material=Mg1 Y1 Zn1 (P-62m), property=ML-estimated lattice constant c, value=4.66 Å

material=Au1 Ba1 F10 P1 (P-62m), property=ML-estimated lattice constant c, value=12.8 Å